Surrogate-model predictions

- film of hexagonal Zr5Si3(0001) on rhombohedral TlErS2(0001): ML-r²SCAN+rVV10 (remark: this method failed a lab check: work of separation) separation work 1.59 J/m2
- film of orthorhombic ScSi(010) on orthorhombic Zr3AlN(021): ML-r²SCAN+rVV10 separation work 2.37 J/m2
- Pb(111) on Mo-terminated cubic perovskite-structured SrMoO3(001): ML-r²SCAN+rVV10 (remark: this method has passed no lab check, and failed one on pairs that react) ideal work of separation (W_sep) 0.98 J/m2
- film of cubic Yb(110) on cubic Nb3Pt(110): ML-r²SCAN+rVV10 separation work 2.86 J/m2
- Pnma CaSnO3(001) on F-43m ErNiSb(110): ML-r²SCAN+rVV10 separation work 1.97 J/m2
- film of fcc Au(110) on β′-TaRu(111): ML-r²SCAN+rVV10 separation work 4.07 J/m2
- film of CsCl-type TbZn(110) on cubic TlBr(110): ML-r²SCAN+rVV10 (remark: this method failed a lab check: work of separation) separation work 1.24 J/m2
- I41/amd Sn(110) on P63/mmc Na3P(0001): ML-r²SCAN+rVV10 (remark: this method failed a lab check: work of separation) separation work 1.03 J/m2
- P63/mmc Os(10-11) on I4/mmm Cs2HgO2(110): ML-r²SCAN+rVV10 (remark: this method failed a lab check: work of separation) separation work 1.58 J/m2
- Tl(0001) on antifluorite-structured Li2O(111): ML-r²SCAN+rVV10 (remark: this method failed a lab check: a work of adhesion's change between two substrates) ideal work of separation (W_sep) 0.39 J/m2
- Fm-3m Li3Sb(100) on F-43m CdTe(100): ML-r²SCAN+rVV10 separation work 1.47 J/m2
- Pm-3m LaPd3(100) on I4/mcm RbN3(112): ML-r²SCAN+rVV10 (remark: this method failed a lab check: work of separation) separation work 0.67 J/m2
- TiN(001) on zircon-structured ScPO4(100): ML-r²SCAN+rVV10 (remark: this method failed a lab check: a work of adhesion's change between two substrates) ideal work of separation (W_sep) 0.8 J/m2
- Pm-3m NdCd(100) on P6/mmm LaCu2(10-11): ML-r²SCAN+rVV10 separation work 2.02 J/m2
- film of tetragonal Ir3Si(101) on 4H-CdBr2(0001): ML-r²SCAN+rVV10 (remark: this method failed a lab check: work of separation) separation work 0.38 J/m2
- R-3m MoB2(10-14) on P63/mmc Ti(10-11): ML-r²SCAN+rVV10 separation work 5.55 J/m2